# ML estimates for materials that may not exist (not simulated directly)

- CuSe (2L): ML-r²SCAN+rVV10 (remark: this method failed a lab check) work of adhesion (W$_{ad}$) 0.374 J/m^2
- bilayer CeNBr: ML-r²SCAN+rVV10 (remark: this method failed a lab check) work of adhesion (W$_{ad}$) 0.318 J/m^2
- VBr$_{2}$ (2L): ML-r²SCAN+rVV10 (remark: this method failed a lab check) work of adhesion (W$_{ad}$) 0.205 J/m^2
- bilayer WCu2Se4: ML-r²SCAN+rVV10 (remark: this method failed a lab check) work of adhesion (W$_{ad}$) 0.311 J/m^2
- BL CrBr$_{3}$ (SG #12): ML-r²SCAN+rVV10 (remark: this method failed a lab check) work of adhesion (W$_{ad}$) 0.202 J/m^2
- LiOH (2L): ML-r²SCAN+rVV10 (remark: this method failed a lab check) work of adhesion (W$_{ad}$) 0.307 J/m^2
- P$_{2}$Se$_{3}$ (2L): ML-r²SCAN+rVV10 (remark: this method failed a lab check) work of adhesion (W$_{ad}$) 0.267 J/m^2
- bilayer NbI2: ML-r²SCAN+rVV10 (remark: this method failed a lab check) work of adhesion (W$_{ad}$) 0.240 J/m^2
- Mg$_{2}$Al$_{2}$Te$_{5}$ (2L): ML-r²SCAN+rVV10 (remark: this method failed a lab check) work of adhesion (W$_{ad}$) 0.227 J/m^2
- TaRuTe$_{4}$ (2L): ML-r²SCAN+rVV10 (remark: this method failed a lab check) work of adhesion (W$_{ad}$) 0.365 J/m^2
- VOsBr$_{4}$ (2L): ML-r²SCAN+rVV10 (remark: this method failed a lab check) work of adhesion (W$_{ad}$) 0.239 J/m^2
- bilayer LiSbO2: ML-r²SCAN+rVV10 (remark: this method failed a lab check) work of adhesion (W$_{ad}$) 0.275 J/m^2
- TaTcTe$_{4}$ (2L): ML-r²SCAN+rVV10 (remark: this method failed a lab check) work of adhesion (W$_{ad}$) 0.346 J/m^2
- Nb$_{2}$Pd$_{3}$Te$_{5}$ (2L): ML-r²SCAN+rVV10 (remark: this method failed a lab check) work of adhesion (W$_{ad}$) 0.369 J/m^2
- AuTeBr (2L): ML-r²SCAN+rVV10 (remark: this method failed a lab check) work of adhesion (W$_{ad}$) 0.265 J/m^2
- bilayer MnS3: ML-r²SCAN+rVV10 (remark: this method failed a lab check) work of adhesion (W$_{ad}$) 0.345 J/m^2
- Sr$_{2}$N (2L): ML-r²SCAN+rVV10 (remark: this method failed a lab check) work of adhesion (W$_{ad}$) 0.469 J/m^2
- ClSI (2L): ML-r²SCAN+rVV10 (remark: this method failed a lab check) work of adhesion (W$_{ad}$) 0.217 J/m^2
- two-layer PdI2O6: ML-r²SCAN+rVV10 (remark: this method failed a lab check) work of adhesion (W$_{ad}$) 0.803 J/m^2
- Mg$_{2}$Bi$_{2}$Se$_{5}$ (2L): ML-r²SCAN+rVV10 (remark: this method failed a lab check) work of adhesion (W$_{ad}$) 0.288 J/m^2
- bilayer Ta3Br8: ML-r²SCAN+rVV10 (remark: this method failed a lab check) work of adhesion (W$_{ad}$) 0.238 J/m^2
- FeI$_{2}$ (2L): ML-r²SCAN+rVV10 (remark: this method failed a lab check) work of adhesion (W$_{ad}$) 0.216 J/m^2
- NiS (2L): ML-r²SCAN+rVV10 (remark: this method failed a lab check) work of adhesion (W$_{ad}$) 0.454 J/m^2
- bilayer YCBr: ML-r²SCAN+rVV10 (remark: this method failed a lab check) work of adhesion (W$_{ad}$) 0.226 J/m^2
- CrAu$_{2}$S$_{4}$ (2L): ML-r²SCAN+rVV10 (remark: this method failed a lab check) work of adhesion (W$_{ad}$) 0.342 J/m^2
- Ba$_{3}$Si$_{4}$O$_{10}$(OH)$_{2}$ (2L): ML-r²SCAN+rVV10 (remark: this method failed a lab check) work of adhesion (W$_{ad}$) 0.322 J/m^2
- SbCl$_{3}$ (2L): ML-r²SCAN+rVV10 (remark: this method failed a lab check) work of adhesion (W$_{ad}$) 0.200 J/m^2
- InOCl (2L): ML-r²SCAN+rVV10 (remark: this method failed a lab check) work of adhesion (W$_{ad}$) 0.211 J/m^2
- NaNbCl$_{6}$ (2L): ML-r²SCAN+rVV10 (remark: this method failed a lab check) work of adhesion (W$_{ad}$) 0.219 J/m^2
- CoCl$_{2}$ (2L): ML-r²SCAN+rVV10 (remark: this method failed a lab check) work of adhesion (W$_{ad}$) 0.207 J/m^2
- CaBr$_{2}$O$_{4}$ (2L): ML-r²SCAN+rVV10 (remark: this method failed a lab check) work of adhesion (W$_{ad}$) 0.364 J/m^2